Approximate values from a learned model for known or invented materials:

monoclinic H$_3$IN$_4$O$_2$F$_3$ in P2$_1$/c
functional: ML-HSE06
predicted band gap E$_g$: 3.71 eV

hexagonal Cu$_4$Se$_3$ in P6$_3$/m, $\mathrm{V_{Se}}$ migration, path: the easiest
functional: ML-r²SCAN on a learned potential's paths
activation barrier for hopping: 0.78 eV

amorphous SiO$_2$/HfO$_2$ with a mixed-oxide dipole layer (75% Li, 25% Ge)
functional: ML-r²SCAN
remark: a learned potential made the glass; this method failed a lab check; the HfO2 is largely crystalline
threshold voltage shift: -0.713 V

amorphous Sb48Ta32Sc12Sr8 oxynitride with 23% N
functional: ML-HSE06
remark: a learned potential made the glass
predicted band gap including tail states: 3.24 eV

rhombohedral ScYN$_2$ in R-3m, (01-18)-oriented surface, from the bulk band edges
functional: ML-r²SCAN+rVV10
ionization potential: 3.42 eV

monoclinic V$_6$CaO$_{11}$ in Cc
functional: ML-r²SCAN+U
remark: without LO-TO splitting
maximum zone-center phonon frequency (no LO-TO splitting): 723 1/cm

tetragonal Mn$_3$K$_2$O$_8$ in P4bm
functional: ML-HSE06, on the structure from r²SCAN+U
clamped-ion dielectric permittivity ε(∞): 4.13

rhombohedral C$_{12}$H$_{18}$ in R-3
functional: ML-r²SCAN+rVV10
hole effective mass: 3.5 m₀

amorphous Sn85Si15 oxide
functional: ML-r²SCAN with HSE06's shift
remark: a learned potential made the glass; this method failed a lab check
predicted Tauc-plot optical bandgap: 2.49 eV

trigonal Cu$_2$Hg$_2$F$_{11}$ in P3$_2$
functional: ML-r²SCAN+U
shear modulus of elasticity: 16.7 GPa

monoclinic CrLa$_2$C$_2$ in C2/m
functional: ML-r²SCAN
bulk modulus: 85 GPa

Ba2ThZrO6 in P21/c, (001) surface
functional: ML-r²SCAN
surface energy σ: 0.94 J/m2

cubic Ga$_2$Sc in Fd-3m
functional: ML-r²SCAN
shear modulus of elasticity: 63 GPa

amorphous Fe62B38 oxynitride with 24% N
functional: ML-r²SCAN+rVV10
remark: a learned potential made the glass
Young's modulus: 91 GPa

K2ZnMo2O8 in P-4, tetragonal, (112) surface, from the bulk band edges
functional: ML-r²SCAN
ionization potential: 7.71 eV

monoclinic SrMoO$_4$ (strontium molybdate) in P2$_1$/c, $\mathrm{H_{i}}$ defect
functional: ML-r²SCAN with HSE06 band edges
remark: further charges may be stable
acceptor ionization energy (−/0): 4.94 eV

AsCu2SiSeS3 in P1
functional: ML-r²SCAN
bulk modulus: 55 GPa

AuCu/hafnium oxide gate stack
functional: ML-r²SCAN
remark: a learned potential made the glass; this method failed a lab check
Φ$_m$,eff: 4.43 eV

tetragonal GaIn$_3$Ag$_4$La$_2$ in P-4m2
functional: ML-r²SCAN
Drude plasma frequency: 4.67 eV

monoclinic SiSb in C2/m, (201)-oriented surface
functional: ML-r²SCAN
ionization potential: 4.99 eV

monoclinic Li$_3$Sr$_2$Na$_3$Ge$_4$ in C2/m, (20-1)-oriented surface
functional: ML-r²SCAN
work function Φ: 2.42 eV

monoclinic Bi$_3$Co$_3$Zn$_2$Mg in Cm
functional: ML-r²SCAN+rVV10
bulk modulus: 70 GPa

orthorhombic In$_2$AlLa in Cmcm, (001)-oriented surface
functional: ML-r²SCAN
surface energy σ: 0.80 J/m2

scandium arsenide/InAlAs$_2$ (001) stack
functional: ML-r²SCAN
interface energy: 0.86 J/m2